ML-r2SCAN+rVV10 gives S16H14O4 in P-1, No. 2 a formation enthalpy of -0.35 eV per atom.
ML-r2SCAN with hybrid band edges predicts that amorphous Ta0.7Al0.3O2.2 on monolayer MoTe2 (remark: a learned potential made the glass; this method failed a lab check) has a conduction band offset (Ta0.7Al0.3O2.2 relative to MoTe2) of 0.72 eV.
ML-DFT (r2SCAN) gives Ti2NH in P3m1, No. 156 a shear elastic modulus of 121 GPa.
ML-DFT (r2SCAN) gives K12Rb8Se5O25 in P-1 a formation enthalpy of -1.48 eV per atom.
ML-r2SCAN with HSE06's shift predicts that non-crystalline Ge31Si14Te42Se13 (at.%) (remark: a learned potential made the glass; this method failed a lab check) has a predicted Tauc gap energy ET of 0.74 eV.
ML-hybrid DFT (HSE06) gives the (100) surface of C17H18FeO in P1 (from the bulk band edges) an ionization energy of 5.32 eV.
ML-r2SCAN+rVV10 gives amorphous Si65Zn29B6 oxide (remark: a learned potential made the glass) a Young's modulus of 60 GPa.
ML-DFT (r2SCAN) predicts that a Ni2P/InAlP2(110) Schottky contact has an interfacial energy γ of 0.92 J m-2.
ML-DFT (r2SCAN) gives Na2Tl in C2221 a plasma frequency of 1.48 eV.
ML-DFT (r2SCAN) predicts that Co3Pd20As6 in Fm-3m, No. 225 has a B0 of 164 GPa.
ML-hybrid DFT (HSE06) gives Nd2CrNiO6 in P21/c (remark: 4f levels left out) a predicted band gap Eg of 2.01 eV.
ML-r2SCAN+rVV10 predicts that a film of cubic Mg2Sn(111) on monoclinic CuAl(11-2) (remark: this method failed a lab check) has a separation work of 1.51 J m-2.
ML-r2SCAN+rVV10 predicts that a film of orthorhombic BaCl2(001) on tetragonal CuInS2(101) (remark: this method failed a lab check) has a separation work of 0.47 J m-2.
ML-hybrid DFT (HSE06) gives a Cs2PdBr6(111) slab in Fm-3m, No. 225 (from the bulk band edges) an ionization energy of 6.90 eV.
ML-r2SCAN+rVV10 with HSE06 band edges predicts that fcc Al(110) on a rhombohedral LaAlO3(10-14) substrate (remark: this method failed a lab check) has an n-type SBH of 1.18 eV.
ML-DFT (r2SCAN) predicts that a neutral vacant O site in C4H5O4NS in P-1, No. 2 (oxygen chemical potential at its upper limit) has an energy of formation of 2.05 eV.
ML-r2SCAN+D3 predicts that non-crystalline Ge14Si8Te78 (at.%) (remark: a learned potential made the glass) has a predicted band gap excluding tail states of 0.99 eV.
ML-r2SCAN with HSE06 band edges predicts that CaPb3 on diamond(111) (remark: this method failed a lab check) has an n-type SBH of 4.09 eV.
ML-r2SCAN+rVV10 gives the interface between Zn(0001) and O-terminated PdCoO2(0001) (remark: this method failed a lab check) an ideal work of separation (W_sep) of 2.39 J m-2.
ML-DFT (r2SCAN) gives the BiTa/a-HfSiO4 interface (remark: a learned potential made the glass; this method failed a lab check) an EWF of 4.39 eV.
ML-DFT (r2SCAN) gives LaSc2N3 in P-3m1, No. 164 a mean linear CTE at 300 K of 10.9 ppm/°C.
ML-r2SCAN+rVV10 predicts that amorphous Al90Zr10 oxynitride with 37% N (remark: a learned potential made the glass) has a volumetric mass density of 3.42 g/cm^3.
ML-DFT (r2SCAN) predicts that Ta2HfIrSn2 in Pm, No. 6 has a hole effective mass mh* of 0.92 m_0.
ML-DFT (r2SCAN) gives a Pb2CuBS4(100) slab in I-4, No. 82 a surface formation energy of 0.24 J m-2.